Estimated by a model fitted to DFT

Compound  Functional  Remark  Result
AuSn(10$\bar{1}$0) [P6$_3$/mmc]/PtGe(101) [Pnma]  ML-estimated r2SCAN+rVV10  -  work per unit area to separate the interface into two free surfaces 1.54 J/m2
Ca(111) on top of Mo-terminated A15-structured Mo$_3$Si(110)  ML-estimated r2SCAN+rVV10  this method has passed no lab check, and failed one on pairs that react  reversible work per unit area to separate the interface into two free surfaces 2.34 J/m2
SrSe(100) [Fm$\bar{3}$m]/HfO$_2$(100) [Pca2$_1$]  ML-estimated r2SCAN+rVV10  -  work per unit area to separate the interface into two free surfaces 0.77 J/m2
V$_3$B$_2$(100) [P4/mbm]/Ag$_2$F(01$\bar{1}$1) [P$\bar{3}$m1]  ML-estimated r2SCAN+rVV10  -  work per unit area to separate the interface into two free surfaces 2.98 J/m2
C2/c Y2GeO5(10-1) on F-43m Li2AgSb(100)  ML-estimated r2SCAN+rVV10  -  work per unit area to separate the interface into two free surfaces 1.28 J/m2
Pt$_2$Si(101) [I4/mmm]/HfB$_2$(10$\bar{1}$1) [P6/mmm]  ML-estimated r2SCAN+rVV10  -  work per unit area to separate the interface into two free surfaces 3.08 J/m2
Pt$_2$B(0001) [P6$_3$/mmc]/ScAl$_3$(111) [Pm$\bar{3}$m]  ML-estimated r2SCAN+rVV10  -  work per unit area to separate the interface into two free surfaces 4.23 J/m2
Li(110) on top of Ta-terminated ε-Fe2N-structured Ta$_2$N(10$\bar{1}$1)  ML-estimated r2SCAN+rVV10  this method has passed no lab check, and failed one on pairs that react  reversible work per unit area to separate the interface into two free surfaces 2.55 J/m2
Fd-3m LaNi2(100) on I4/mmm TiGa3(001)  ML-estimated r2SCAN+rVV10  -  work per unit area to separate the interface into two free surfaces 3.15 J/m2
ZnGeAs$_2$(110) [I$\bar{4}$2d]/CaMg$_2$Sb$_2$(0001) [P$\bar{3}$m1]  ML-estimated r2SCAN+rVV10  -  work per unit area to separate the interface into two free surfaces 0.79 J/m2
Mg$_3$NF$_3$(100) [Pm$\bar{3}$m]/NiO(100) [Fm$\bar{3}$m]  ML-estimated r2SCAN+rVV10  -  work per unit area to separate the interface into two free surfaces 2.25 J/m2
Al(111) [Fm$\bar{3}$m]/Rb$_2$SnCl$_6$(100) [Fm$\bar{3}$m]  ML-estimated r2SCAN+rVV10  this method failed a lab check: work of separation  work per unit area to separate the interface into two free surfaces 0.23 J/m2